# Properties predicted by machine learning for known or invented materials (not calculations)

Sr$_{2}$Nb$_{5}$O$_{9}$(001) deposited on cubic C(100); ML-r2SCAN+rVV10 with HSE06 band edges (remark: this method failed a lab check); n-type SBH: 4.19 eV
I-4 Ni3P(110) on I-42d AgInTe2(110); ML-r2SCAN+rVV10 with HSE06 band edges (remark: this method failed a lab check); n-type SBH: 0.17 eV
NiAl(110) deposited on Ca$_{2}$GeO$_{4}$(100); ML-r2SCAN+rVV10 with HSE06 band edges (remark: this method failed a lab check); n-type SBH: 1.54 eV
Cmcm TiSi2(021) on P-3m1 BaMg2As2(0001); ML-r2SCAN+rVV10 with HSE06 band edges (remark: this method failed a lab check); n-type SBH: 0.61 eV
ScB$_{2}$(0001) deposited on La$_{2}$Zr$_{2}$O$_{7}$(110); ML-r2SCAN+rVV10 with HSE06 band edges (remark: this method failed a lab check); n-type SBH: 1.46 eV
Ta$_{2}$C(10$\bar{1}$0) deposited on Ag(110); ML-r2SCAN+rVV10 with HSE06 band edges (remark: this method failed a lab check); n-type SBH: 0.37 eV
ScSb(100) deposited on Cu$_{2}$CdSiS$_{4}$(010); ML-r2SCAN+rVV10 with HSE06 band edges (remark: this method failed a lab check); n-type SBH: 0.83 eV
Y$_{3}$Ge$_{5}$(001) deposited on Ba$_{2}$BiSbO$_{6}$(11$\bar{2}$0); ML-r2SCAN+rVV10 with HSE06 band edges (remark: this method failed a lab check); n-type SBH: 0.83 eV
Fm-3m Au(111) on P63mc GaN(11-20); ML-r2SCAN+rVV10 with HSE06 band edges (remark: this method failed a lab check); n-type SBH: 1.31 eV
NbSe$_{2}$(0001) deposited on Sr$_{2}$Ta$_{2}$O$_{7}$(010); ML-r2SCAN+rVV10 with HSE06 band edges (remark: this method failed a lab check); n-type SBH: 2.80 eV
PrMg(110) deposited on Cu$_{3}$VSe$_{4}$(110); ML-r2SCAN+rVV10 with HSE06 band edges (remark: this method failed a lab check; 4f levels left out); n-type SBH: 0.46 eV
WB$_{2}$(10$\bar{1}$2) deposited on hexagonal MoTe$_{2}$(0001), fit 2; ML-r2SCAN+rVV10 with HSE06 band edges (remark: this method failed a lab check); n-type SBH: 0.45 eV
Mg(10$\bar{1}$0) deposited on Ag$_{2}$O$_{3}$(010); ML-r2SCAN+rVV10 with HSE06 band edges (remark: this method failed a lab check); n-type SBH: 0.15 eV
ZrSi$_{2}$(010) deposited on NbO$_{2}$(101); ML-r2SCAN+rVV10 with HSE06 band edges (remark: this method failed a lab check); n-type SBH: 0.42 eV
CuAu(001) deposited on AlInN$_{2}$(010) [wurtzite (10-10)]; ML-r2SCAN+rVV10 with HSE06 band edges (remark: this method failed a lab check); n-type SBH: 0.77 eV
MoP(10$\bar{1}$0) deposited on ZnTe(100); ML-r2SCAN+rVV10 with HSE06 band edges (remark: this method failed a lab check); n-type SBH: 1.58 eV
NbP(101) deposited on NaRhO$_{2}$(0001); ML-r2SCAN+rVV10 with HSE06 band edges (remark: this method failed a lab check); n-type SBH: 2.07 eV
Au(111) deposited on Ba$_{4}$Sb$_{2}$O(101); ML-r2SCAN+rVV10 with HSE06 band edges (remark: this method failed a lab check); n-type SBH: 0.62 eV
P63/mmc NbSe2(0001) on P63/mmc InGaO3(11-20), fit 2; ML-r2SCAN+rVV10 with HSE06 band edges (remark: this method failed a lab check); n-type SBH: 2.05 eV
Al(110) deposited on BaSnO$_{3}$(100), fit 2; ML-r2SCAN+rVV10 with HSE06 band edges (remark: this method failed a lab check); n-type SBH: -0.69 eV
F-43m NiMnSb(100) on Pnma YCuS2(100); ML-r2SCAN+rVV10 with HSE06 band edges (remark: this method failed a lab check); n-type SBH: 0.96 eV
CoGa(110) deposited on hexagonal GaN(11$\bar{2}$0); ML-r2SCAN+rVV10 with HSE06 band edges (remark: this method failed a lab check); n-type SBH: 1.17 eV
P63/mmc Ti(10-10) on R3m InGaZnO4(11-20); ML-r2SCAN+rVV10 with HSE06 band edges (remark: this method failed a lab check); n-type SBH: -0.15 eV
SrTl(100) deposited on BaO(100); ML-r2SCAN+rVV10 with HSE06 band edges (remark: this method failed a lab check); n-type SBH: 0.87 eV
WC(11$\bar{2}$0) deposited on BAs(110); ML-r2SCAN+rVV10 with HSE06 band edges (remark: this method failed a lab check); n-type SBH: 1.25 eV
Pt(100) deposited on La$_{3}$TaO$_{7}$(110); ML-r2SCAN+rVV10 with HSE06 band edges (remark: this method failed a lab check); n-type SBH: 3.02 eV
Sn(100) deposited on triclinic HfZrO$_{4}$(110) [baddeleyite (110)]; ML-r2SCAN+rVV10 with HSE06 band edges (remark: this method failed a lab check); n-type SBH: 1.72 eV
Fm-3m Ag(111) on Cc Cu2SiSe3(010); ML-r2SCAN+rVV10 with HSE06 band edges (remark: this method failed a lab check); n-type SBH: 0.69 eV
Pnma NiGe(001) on P42/mnm MgSb2O6(001); ML-r2SCAN+rVV10 with HSE06 band edges (remark: this method failed a lab check); n-type SBH: 0.52 eV
VNi$_{3}$(001) deposited on AgAlS$_{2}$(103), fit 2; ML-r2SCAN+rVV10 with HSE06 band edges (remark: this method failed a lab check); n-type SBH: 1.40 eV
I4/mmm In(001) on R-3m Sr3V2O8(01-15); ML-r2SCAN+rVV10 with HSE06 band edges (remark: this method failed a lab check); n-type SBH: 0.90 eV
YNi$_{2}$(111) deposited on CdGeAs$_{2}$(101); ML-r2SCAN+rVV10 with HSE06 band edges (remark: this method failed a lab check); n-type SBH: 0.04 eV